Calculated results with some random noise added

approximate HSE06 run on cubic Sc2O3, nearest-neighbor pair of substitutional N on the O sublattice and a N_O substitution finished: binding energy of the pair in charge state +1 = 3.14 eV
approximate HSE06 run on h-BN (P63/mmc), C on N's site next to C on N's site finished: binding energy (positive if they attract) (between neutral defects) = -0.04 eV
approximate HSE06 run on crystalline InGaZnO4, with Ga and Zn ordered in rows, 1NN complex of the Zn vacancy with a vacancy left by a missing Zn atom (remark: v_Zn–v_Zn(0) can rearrange into a lower defect; v_Zn–v_Zn can rearrange into a lower defect; the host may rearrange around v_Zn(+1); a lower state of v_Zn(+1) may be missing) finished: binding energy evaluated at the valence band's top = -0.24 eV
approximate HSE06 run on cubic diamond (C), As_C-Si_C complex finished: ε(+1/-1) referenced to the valence band edge = 4.43 eV
approximate HSE06 run on zinc-blende GaP, first-neighbour pair formed by an empty Ga lattice site and O substituting for P (remark: v_Ga can rearrange into a lower defect) finished: binding energy (positive if they attract) (O_P(+1) + v_Ga(-2) → O_P–v_Ga(-1)) = 2.31 eV
approximate HSE06 run on HfZrO4 (Pc), N atom occupying an O site next to Sc at a Hf site, an ordered alloy finished: complex binding energy, N_O(+1) + Sc_Hf(-1) → N_O–Sc_Hf(0) = 1.12 eV
approximate HSE06 run on m-ZrO2, Ti-on-Zr substitution with the La_Zr substitutional defect as its nearest neighbour (remark: the host may rearrange around La_Zr–Ti_Zr(+1)) finished: stabilization energy of the pair in La_Zr(0) + Ti_Zr(+1) → La_Zr–Ti_Zr(+1) = 0.43 eV
approximate HSE06 run on wurtzite AlN, B_Al-O_N complex finished: binding energy (positive if they attract) (Fermi level at the valence band's top) = -0.05 eV
approximate HSE06 run on α-quartz SiO2 (P3221), N-on-O substitution adjacent to the N_O substitutional defect (remark: the host may rearrange around N_O–N_O(0); N_O–N_O(0) may not be converged) finished: transition level above valence band (+1/0) = 2.23 eV
approximate HSE06 run on wurtzite BeO (P63mc), beryllium vacancy next to a vacant oxygen site finished: energy gain upon v_Be(-2) + v_O(+1) → v_Be–v_O(-1) = 2.04 eV
approximate HSE06 run on 2H-WSe2 (P63/mmc), nearest-neighbor pair of a H interstitial and a missing Se atom finished: pair binding energy at total charge 0 = 1.83 eV
approximate HSE06 run on hexagonal La2O3, Ca(i) carrying total charge +2 finished: migration barrier (within the (0 0 1) plane) = 0.84 eV
approximate HSE06 run on monoclinic HfO2 (P21/c), Sn at a Hf site next to a V_Hf vacancy (remark: Sn_Hf–v_Hf(-4) may not be converged; some electrons of Sn_Hf–v_Hf(-6) may be the host's own; Sn_Hf–v_Hf(-6) may not be converged; Sn_Hf–v_Hf can rearrange into a lower defect; the host may rearrange around Sn_Hf–v_Hf(-6)) finished: -4/-6 level below the conduction band minimum = 0.72 eV
approximate HSE06 run on diamond-cubic Ge (Fd-3m), single H interstitial directly beside a single Ge vacancy finished: -2/-3 level relative to the VBM = 0.44 eV
approximate HSE06 run on anatase (TiO2), F_O-V_O complex finished: E_B (neutral) = 0.05 eV
approximate HSE06 run on alpha-GaN, complex of a vacancy on the Ga sublattice and a single Si atom replacing Ga at nearest-neighbour separation finished: ε(+1/0) referenced to the valence band edge = 1.27 eV
approximate HSE06 run on fluorite CaF2, vacant Ca site next to a Ca vacancy (remark: v_Ca–v_Ca(-4) may not be converged) finished: binding energy (positive if they attract) (v_Ca(-2) + v_Ca(-2) → v_Ca–v_Ca(-4)) = -2.25 eV
approximate HSE06 run on β-Ga2O3, titanium atom occupying a gallium site beside beryllium at a gallium site (remark: the host may rearrange around Be_Ga–Ti_Ga(+2)) finished: +2/+1 level relative to the VBM = 0.41 eV
approximate HSE06 run on SnO (P4/nmm), interstitial Si diffusion, tetragonal, charge 0 (remark: In r2SCAN a form with the displaced host atom further from the guest, or the host further rearranged, lies up to 0.2 eV below the lowest compact form; In r2SCAN, at the lowest form, the triplet lies only +0.07 eV from the closed shell before it relaxes, and no path was calculated in it) finished: activation energy for migration (within the (0 0 1) plane) = 2.25 eV
approximate r2SCAN run on Y3Al5O12 (Ia-3d), interstitial C diffusion, garnet, charge -2 finished: migration barrier (in all three dimensions) = 1.12 eV
approximate HSE06 run on β-Si3N4, H at an interstitial site paired with one O atom in an interstitial position at nearest-neighbour distance (remark: the host may rearrange around H_i–O_i(-1); the host may rearrange around O_i(-2)) finished: binding energy (positive if they attract) (H_i(+1) + O_i(-2) → H_i–O_i(-1)) = 2.84 eV
approximate HSE06 run on 4H-SiC, F on C's site next to N on C's site (remark: F_C–N_C(+4) may not be converged) finished: +4/+2 level relative to the VBM = 0.79 eV
approximate HSE06 run on diamond cubic Si (Fd-3m), Ga_Si-Se_Si pair finished: binding energy for Ga_Si(-1) + Se_Si(+2) → Ga_Si–Se_Si(+1) = 1.79 eV
approximate HSE06 run on zinc-blende ZnS, first-neighbour pair formed by Na at a site normally held by Zn and the H interstitial finished: binding energy when E_F lies at the conduction band's bottom = -0.03 eV